Surrogate-model predictions for materials that may not exist

monoclinic CuAuF$_5$ in C2/c by ML-r2SCAN+U => mean sound speed 1.76 km/s
rhombohedral Ca$_4$Zn$_3$Sn in R$\bar{3}$m by ML-r2SCAN => mean sound speed 2.77 km/s
rhombohedral Ag$_6$SO$_6$ in R$\bar{3}$ by ML-r2SCAN => mean sound speed 1.54 km/s
hexagonal Ba$_5$(AsO$_4$)$_3$Br in P6$_3$/m by ML-r2SCAN => mean sound speed 2.62 km/s
orthorhombic Sc$_8$RhSn$_2$ in Immm by ML-r2SCAN => mean sound speed 3.16 km/s
orthorhombic Ca$_3$InBi$_3$ in Cmce by ML-r2SCAN+rVV10 => mean sound speed 1.87 km/s
tetragonal Sc$_6$Mg$_2$C in I4/mmm by ML-r2SCAN => mean sound speed 4.51 km/s
monoclinic Rb$_2$In$_3$Ge$_2$ in C2/m by ML-r2SCAN => mean sound speed 1.85 km/s